Estimated by a model fitted to DFT

| Crystal | Method | Remark | W_sep [J/m²] |
|---|---|---|---|
| Pnnm PtGe2(110) on Fm-3m NaBr(100) | ML-estimated r2SCAN+rVV10 | this method failed a lab check: work of separation | 0.22 |
| orthorhombic BiTi₈O₇ (010) with a tetragonal Zr₅Te₄ (110) overlayer | ML-estimated r2SCAN+rVV10 | - | 1.09 |
| L12 Ni₃Si (111) with a trigonal SiTe₂ (0001) overlayer | ML-estimated r2SCAN+rVV10 | - | 1.53 |
| cubic CoGa (110) with a hexagonal LaCu₂ (0001) overlayer | ML-estimated r2SCAN+rVV10 | - | 2.75 |